Compound	Symmetry	System	Theory	Remark	Result
HfMg2O4	Pnma	point defect O_i	an ML model of the study of a defect (r2SCAN, against HSE06's band edges)	further charges may be stable	defect's formation energy in mid-gap, under the growth that favours it 2.04 eV
P-4m2 AlGaAs2(100) [zincblende (110)] deposited on P2/c GdTaO4(001)	-	-	ML-r2SCAN+rVV10 with HSE06 band edges	4f levels left out	valence offset (film less substrate) 3.92 eV
Mo3Ga on an AlN(000-1) substrate	-	-	ML-r2SCAN	-	interface energy 2.67 J/m²
Al8Cr3O15	P2/m	-	ML-r2SCAN+U	-	mean electron mass 5.1 electron masses
ClF3Fr	I4/mmm	-	ML-r2SCAN+rVV10	-	shear modulus 8.3 GPa
PdSc2	I4/mmm	(001) facet	ML-r2SCAN	-	work function 3.45 eV
MnSi on an AlN(0001) substrate	-	-	ML-r2SCAN with HSE06 band edges	this method failed a lab check	electron barrier 2.29 eV
a-Si0.59Sr0.28Al0.13O1.66	-	-	ML-r2SCAN	a learned potential made the glass	formation energy -3.09 eV/atom
M-fergusonite DyO4Ta	-	(102) facet	ML-r2SCAN	-	surface energy 1.30 J/m²
HfNi12Zn3	Im-3m	-	ML-r2SCAN	-	shear modulus 84 GPa
MgPd9Te2	P4/mmm	point defect V_Pd^{0}, Pd-rich	ML-r2SCAN	-	defect formation energy 0.43 eV
CaSn2B28	P1	-	ML-r2SCAN	-	hole mass 0.99 m_e
NbO4Sm	C2/c	(110) facet, from the bulk band edges	ML-r2SCAN	4f levels left out	ionization potential 5.48 eV
a-Al0.54Si0.25Te0.11Hf0.1O1.73	-	-	ML-r2SCAN	a learned potential made the glass	static dielectric constant 8.5
β-AlGaO3/β-AlIn0.25Ga0.75O3 on β-Al0.75In0.25GaO3(−201)	-	-	an ML model of a dielectric-dependent hybrid + SOC	this method failed a lab check	electron barrier from the first layer into the second -0.17 eV
CaGa3NaP4	P2221	interstitial phosphorus diffusion, path: the easiest	ML-HSE06 on a learned potential's paths	-	migration barrier 0.75 eV
KSbO3/AgTaO3 heterostructure, coherently strained to (001)-oriented Ba0.5Pb0.5TiO3	-	-	an ML model of a dielectric-dependent hybrid + SOC	this method failed a lab check	electron barrier from the first layer into the second 2.75 eV
Al2P4Sr3	C2/c	point defect Y_Al, in the growth that favours it most	ML-r2SCAN with HSE06 band edges	further charges may be stable	formation energy with Fermi level in mid gap 1.13 eV
CaF6FeSr	P42nm	-	ML-HSE06	-	estimated band gap 4.05 eV
a-Al0.53Si0.41B0.06O1.71	-	-	ML-r2SCAN+rVV10	a learned potential made the glass	density 2.62 g/cm³
Ca2MgO3	P-3m1	point defect F_O	an ML model of the study of a defect (r2SCAN, against HSE06's band edges)	further charges may be stable	defect's formation energy in mid-gap, under the growth that favours it -0.79 eV
C8H12BeAs6S4	P21/c	-	ML-r2SCAN+rVV10	-	mean electron mass 2.08 electron masses
HfO7OsY2	I4/m	-	ML-r2SCAN and HSE06	-	static permittivity 24.9
Cu2RhSnTa8	P42/mmc	(116) facet	ML-r2SCAN	-	work function 4.11 eV
InRh8Y2	P4/mmm	-	ML-r2SCAN	-	estimated band gap 0.00 eV
BL MgCl2	-	-	ML-r2SCAN+rVV10	this method failed a lab check	work of separation 0.168 J/m²
bcc Ta	-	Mg as a dilute alloying solute	ML-r2SCAN	-	heat of solution from its element 1.17 eV
Ga4K3NaO8	P21/c	(001) facet, from the bulk band edges	ML-r2SCAN	-	ionization potential 5.67 eV
P-3m1 CaMg2Sb2(0001) on Fm-3m PbTe(100)	-	-	ML-r2SCAN+rVV10	this method failed a lab check	work of separation 0.66 J/m²
amorphous zirconium aluminum hafnium oxynitride (Al/(Zr+Al+Hf) = 0.31, Hf/(Zr+Al+Hf) = 0.21, N/(N+O) = 0.38)	-	-	ML-r2SCAN+rVV10	a learned potential made the glass	Young's modulus 155 GPa
R-3m Ba3As2O8(0001) on I-4 Ni3P(110)	-	-	ML-r2SCAN+rVV10	this method failed a lab check	work of separation 0.68 J/m²
Mn3CrGaW3O2	Imm2	-	ML-PBEsol	-	resistivity at 300 K 68 μΩ cm